Machine-learning estimates, not calculations

| formula | symmetry | case | theory | result |
|---|---|---|---|---|
| 4H-SiC | - | Pt occupying one C site paired with N substituting for C at nearest-neighbour distance | ML-estimated HSE06 | charge-neutral pair binding energy 1.66 eV |
| cubic BAs | F-43m | nearest-neighbor pair of Nb on the B site and a Ga_B substitution | estimated HSE06 | reaction energy gain for Ga_B(0) + Nb_B(0) → Ga_B–Nb_B(0) 0.06 eV |
| β-Ga2O3 | - | 1NN complex of a single Zn atom replacing Ga with an extra Na atom between lattice sites | ML-predicted HSE06 | binding energy (positive if they attract) (between neutral defects) 3.92 eV |
| rock-salt MgO | - | one F atom in an interstitial position and Lu at a site normally held by Mg side by side | ML-HSE06 | binding energy (positive if they attract) (Lu_Mg(+1) + F_i(0) → Lu_Mg–F_i(+1)) 0.29 eV |
| wurtzite AlN | - | one Ga atom in place of a host Al atom immediately neighbouring one Fe atom in an interstitial position | estimated HSE06 | energy released by the reaction Ga_Al(0) + Fe_i(0) → Ga_Al–Fe_i(0) 0.11 eV |
| SiGe, ordered as zinc blende (the real alloy is random) | - | S-on-Ge substitution and Al substituting for Ge side by side | ML-predicted HSE06 | complex binding energy, Al_Ge(-1) + S_Ge(+1) → Al_Ge–S_Ge(0) 0.46 eV |
| cubic In2O3 | - | complex of zinc substituting for indium and interstitial iron | ML-estimated HSE06 | association energy for Zn_In(0) + Fe_i(+3) → Zn_In–Fe_i(+3) 1.39 eV |
| zinc-blende GaSb | F-43m | N occupying one Sb site adjacent to an interstitial H atom | ML-HSE06 | reaction energy gain for N_Sb(0) + H_i(+1) → N_Sb–H_i(+1) 1.31 eV |
| hafnon, HfSiO4 | - | Mg occupying one Hf site directly beside La at a site normally held by Hf | surrogate HSE06 | energy lowering upon pairing, La_Hf(-1) + Mg_Hf(-1) → La_Hf–Mg_Hf(-2) 0.13 eV |
| θ-Al2O3 | - | Cd_Al-Si_Al pair | surrogate HSE06 | binding energy (positive if they attract) (Cd_Al(-1) + Si_Al(+1) → Cd_Al–Si_Al(0)) 0.68 eV |
| monoclinic HfO2 | - | N occupying one O site and the N-on-O substitution on neighbouring sites | ML-estimated HSE06 | binding energy, neutral complex from neutral partners 1.63 eV |
| rutile SnO2 | P42/mnm | substitutional N on the O site and the Si_Sn substitutional defect on neighbouring sites | ML-predicted HSE06 | binding energy (positive if they attract) (N_O(+4) + Si_Sn(0) → N_O–Si_Sn(+4)) 1.57 eV |
| zinc-blende CdTe | F-43m | Ag in place of one Cd atom beside Ag in place of one Cd atom | ML-estimated HSE06 | binding energy (positive if they attract) (between neutral defects) 0.17 eV |
| rutile GeO2 | P42/mnm | nearest-neighbor pair of interstitial hydrogen and chlorine on the oxygen site | estimated HSE06 | binding energy evaluated at mid-gap -0.22 eV |
| InGaZnO4 | P2/m | Fe at an interstitial site adjacent to Li substituting for In, an ordered alloy | estimated HSE06 | binding energy evaluated at the valence band's top 2.43 eV |
| diamond cubic Si | Fd-3m | Na interstitial next to the Fe_i defect | ML-HSE06 | binding energy of the complex formed via Fe_i(0) + Na_i(+1) → Fe_i–Na_i(+1) 0.15 eV |
| rutile TiO2 | - | Ba in place of one Ti atom next to the Ti vacancy | surrogate HSE06 | energy released by the reaction Ba_Ti(0) + v_Ti(-4) → Ba_Ti–v_Ti(-4) 1.48 eV |
| alpha-quartz SiO2 | P3221 | beryllium interstitial beside nitrogen in place of one oxygen atom | surrogate HSE06 | binding energy of the pair in charge state +1 4.05 eV |
| 2H-MoS2 | P63/mmc | nearest-neighbor pair of niobium replacing a molybdenum atom and a magnesium atom occupying a molybdenum site | ML-estimated HSE06 | charge-conserving binding energy for Mg_Mo(0) + Nb_Mo(-1) → Mg_Mo–Nb_Mo(-1) 0.22 eV |
| bromellite (BeO) | - | Cd on Be's site next to Zn on Be's site | surrogate HSE06 | complex binding energy, Cd_Be(0) + Zn_Be(+1) → Cd_Be–Zn_Be(+1) 0.21 eV |
| C | Fd-3m | N occupying one C site immediately neighbouring the Co interstitial | ML-estimated HSE06 | neutral binding energy 2.88 eV |
| wurtzite GaN | - | P on N's site next to Se on N's site | ML-estimated HSE06 | binding energy (positive if they attract) (P_N(+1) + Se_N(+1) → P_N–Se_N(+2)) -0.15 eV |
| monoclinic ZrO2 | P21/c | nearest-neighbor pair of an extra, interstitial Cr atom and substitutional F on the O sublattice | estimated HSE06 | binding energy at E_F = the conduction band's bottom 0.54 eV |
| bulk 2H-WSe2 | - | P_Se substitution paired with tellurium replacing a selenium atom | estimated HSE06 | neutral-state association energy 0.05 eV |
| rhombohedral perovskite LaAlO3 | - | Sb on La's site next to a vacancy of Al | ML-predicted HSE06 | binding energy (attraction positive) for Sb_La(0) + v_Al(-3) → Sb_La–v_Al(-3) 0.44 eV |
| tetragonal SrTiO3 | - | Ca substituting for Ti as a nearest neighbour of one Li atom in place of a host Ti atom | ML-HSE06 | binding energy (positive if they attract) (Ca_Ti(-2) + Li_Ti(-1) → Ca_Ti–Li_Ti(-3)) 0.19 eV |
| β-Si3N4 | P63/m | Sn on Si's site next to a vacancy of Si | ML-HSE06 | fixed-charge binding energy for Sn_Si(0) + v_Si(-1) → Sn_Si–v_Si(-1) 0.82 eV |
| Si2N2O | Cmc21 | vacant oxygen site next to interstitial copper | ML-HSE06 | fixed-charge binding energy (q = 0) 2.22 eV |
| Hf0.5Zr0.5O2 in hafnia's polar orthorhombic form, with Hf and Zr in alternate (001) planes | - | C on Zr's site next to interstitial N | surrogate HSE06 | binding energy (positive if they attract) (C_Zr(0) + N_i(-1) → C_Zr–N_i(-1)) 1.66 eV |
| bixbyite Sc2O3 | - | single Fe atom replacing Sc and C on the O sublattice on neighbouring sites | ML-estimated HSE06 | binding energy of the pair in charge state +6 0.7 eV |
| zinc-blende GaAs | - | Be_Ga-K_Ga pair | surrogate HSE06 | binding energy of the complex formed via Be_Ga(-1) + K_Ga(-2) → Be_Ga–K_Ga(-3) -0.26 eV |